Surrogate-model predictions

| Compound | Method | Remark | Work of separation [J/m²] |
|---|---|---|---|
| Tl(0001) [P6₃/mmc] covered by Mg(101̄0) [P6₃/mmc] | ML-r²SCAN+rVV10 | - | 1.11 |
| Hf(101̄1) [P6₃/mmc] covered by Cu₂SnTe₃(010) [Imm2] | ML-r²SCAN+rVV10 | - | 2.43 |
| R-3c IrF3(10-14) on R-3c AlF3(10-14) | ML-r²SCAN+rVV10 | - | 2.88 |
| HfSi(110) [Pnma] covered by Ru₂Si(001) [Pnma] | ML-r²SCAN+rVV10 | - | 4.51 |
| Pca21 HfO2(110) on Fm-3m CaO(100) | ML-r²SCAN+rVV10 | - | 1.16 |
| TaO₂(100) [P4₂/mnm] covered by Nb₅Ge₃(110) [I4/mcm] | ML-r²SCAN+rVV10 | - | 2.2 |
| P6/mmm YSi2(11-20) on Im-3m Ta(111) | ML-r²SCAN+rVV10 | - | 3.35 |
| HfSiS(001) [P4/nmm] covered by FeAl₆(100) [Cmcm] | ML-r²SCAN+rVV10 | - | 0.79 |
| Pt3Sn(111) on YF3(001) (β-YF3 structure) | ML-r²SCAN+rVV10 | this method failed a lab check: a work of adhesion's change between two substrates | 0.63 |
| La₂O₃(0001) [P3̄m1] covered by CoGa(111) [Pm3̄m] | ML-r²SCAN+rVV10 | this method failed a lab check: work of separation | 2.09 |
| R-3 Pd20Te7(11-20) on Pnma Co2Si(100) | ML-r²SCAN+rVV10 | - | 3.16 |
| LiH(100) [Fm3̄m] covered by YSe(100) [Fm3̄m] | ML-r²SCAN+rVV10 | this method failed a lab check: work of separation | 0.35 |